Predictions of a model fitted to DFT (not simulated directly)

| crystal | method | remark | result |
|---|---|---|---|
| Ga$_{2}$Ge$_{2}$O$_{7}$/4H-SiC insulator-semiconductor interface | ML-r²SCAN with hybrid band edges | a learned potential made the glass; this method failed a lab check | conduction-band edge of Ga$_{2}$Ge$_{2}$O$_{7}$ above that of 4H-SiC -0.53 eV |
| La$_{0.8}$Ta$_{0.2}$O$_{1.7}$/3C-SiC insulator-semiconductor interface | ML-r²SCAN with hybrid band edges | a learned potential made the glass; this method failed a lab check | conduction-band edge of La$_{0.8}$Ta$_{0.2}$O$_{1.7}$ above that of 3C-SiC 2.88 eV |
| La$_{0.6}$Sc$_{0.4}$O$_{1.29}$N$_{0.14}$/gallium nitride insulator-semiconductor interface | ML-r²SCAN with hybrid band edges | a learned potential made the glass; this method failed a lab check | conduction-band edge of La$_{0.6}$Sc$_{0.4}$O$_{1.29}$N$_{0.14}$ above that of GaN 1.45 eV |
| Mg$_{0.5}$Nd$_{0.5}$O$_{1.07}$N$_{0.12}$/SiGe$_{3}$ insulator-semiconductor interface | ML-r²SCAN with hybrid band edges | a learned potential made the glass; this method failed a lab check; 4f levels left out | conduction-band edge of Mg$_{0.5}$Nd$_{0.5}$O$_{1.07}$N$_{0.12}$ above that of SiGe$_{3}$ 1.93 eV |
| amorphous Al2Si2O7 on SiGe3 | ML-r²SCAN with hybrid band edges | a learned potential made the glass; this method failed a lab check | conduction-band edge of Al$_{2}$Si$_{2}$O$_{7}$ above that of SiGe$_{3}$ 3.38 eV |
| amorphous Zn0.5Ta0.5O1.5N0.17 on 4H-SiC | ML-r²SCAN with hybrid band edges | a learned potential made the glass; this method failed a lab check | conduction-band edge of Zn$_{0.5}$Ta$_{0.5}$O$_{1.5}$N$_{0.17}$ above that of 4H-SiC 0.16 eV |
| Tb$_{0.9}$Ge$_{0.1}$O$_{1.55}$/gallium nitride insulator-semiconductor interface | ML-r²SCAN with hybrid band edges | a learned potential made the glass; this method failed a lab check; 4f levels left out | conduction-band edge of Tb$_{0.9}$Ge$_{0.1}$O$_{1.55}$ above that of GaN 1.35 eV |
| amorphous Si0.9Ti0.1O1.71N0.19 on InGaAs2 | ML-r²SCAN with hybrid band edges | a learned potential made the glass; this method failed a lab check | conduction-band edge of Si$_{0.9}$Ti$_{0.1}$O$_{1.71}$N$_{0.19}$ above that of InGaAs$_{2}$ 3.39 eV |
| Ga$_{0.9}$Y$_{0.1}$O$_{1.5}$/InGaAs$_{2}$ insulator-semiconductor interface | ML-r²SCAN with hybrid band edges | a learned potential made the glass; this method failed a lab check | conduction-band edge of Ga$_{0.9}$Y$_{0.1}$O$_{1.5}$ above that of InGaAs$_{2}$ 0.92 eV |
| amorphous Ti0.9In0.1O1.95 on Si3Ge | ML-r²SCAN with hybrid band edges | a learned potential made the glass; this method failed a lab check | conduction-band edge of Ti$_{0.9}$In$_{0.1}$O$_{1.95}$ above that of Si$_{3}$Ge 0.32 eV |
| Ge$_{0.9}$Ga$_{0.1}$O$_{1.95}$/molybdenum disulfide monolayer insulator-semiconductor interface | ML-r²SCAN with hybrid band edges | a learned potential made the glass; this method failed a lab check | conduction-band edge of Ge$_{0.9}$Ga$_{0.1}$O$_{1.95}$ above that of MoS$_{2}$ 0.66 eV |
| MgO$_{0.73}$N$_{0.18}$/gallium nitride insulator-semiconductor interface | ML-r²SCAN with hybrid band edges | a learned potential made the glass; this method failed a lab check | conduction-band edge of Mg$_{1}$O$_{0.73}$N$_{0.18}$ above that of GaN 0.15 eV |
| Zr$_{0.6}$Al$_{0.4}$O$_{1.54}$N$_{0.17}$/4H-SiC insulator-semiconductor interface | ML-r²SCAN with hybrid band edges | a learned potential made the glass; this method failed a lab check | conduction-band edge of Zr$_{0.6}$Al$_{0.4}$O$_{1.54}$N$_{0.17}$ above that of 4H-SiC 0.41 eV |
| cobalt(III) oxide/molybdenum disulfide monolayer insulator-semiconductor interface | ML-r²SCAN with hybrid band edges | a learned potential made the glass; this method failed a lab check | conduction-band edge of Co$_{2}$O$_{3}$ above that of MoS$_{2}$ 0.71 eV |
| amorphous Ca0.6La0.4O1.2 on monolayer WSe2 | ML-r²SCAN with hybrid band edges | a learned potential made the glass; this method failed a lab check | conduction-band edge of Ca$_{0.6}$La$_{0.4}$O$_{1.2}$ above that of WSe$_{2}$ 2.82 eV |
| B$_{0.5}$Ti$_{0.5}$O$_{1.07}$N$_{0.46}$/SiGe insulator-semiconductor interface | ML-r²SCAN with hybrid band edges | a learned potential made the glass; this method failed a lab check | conduction-band edge of B$_{0.5}$Ti$_{0.5}$O$_{1.07}$N$_{0.46}$ above that of SiGe 0.85 eV |